A fitted model's guesses (not calculations)

* triclinic AuSO3 (No. 2), temp. 300 K: ML-r²SCAN+rVV10 isotopically pure lattice thermal conductivity 2.15 W/(m K)
* Nb2IrGa (P4/mmm): ML-r²SCAN shear modulus 84 GPa
* cubic SiV4S8 (No. 216), (110) slab, from the bulk band edges: ML-r²SCAN ionization potential 5.49 eV
* orthorhombic HfZr2P (No. 63), (132) slab: ML-r²SCAN work function 3.69 eV
* Si0.6875Ge0.21875Sn0.09375/In0.375Ga0.625P0.375Sb0.625, (001) orientation, at the in-plane lattice constant of InP: ML-HSE06 + spin-orbit coupling (remark: this method failed a lab check) hole barrier from the first layer into the second -0.24 eV
* AgIO3 (2L): ML-r²SCAN+rVV10 (remark: this method failed a lab check) work of separation 0.739 J/m²
* Ge(111)–WN interface: ML-r²SCAN with HSE06 band edges (remark: this method failed a lab check) electron barrier 0.46 eV
* triclinic Li6Sn2S7 (No. 2): ML-r²SCAN electronic permittivity by r2SCAN 4.23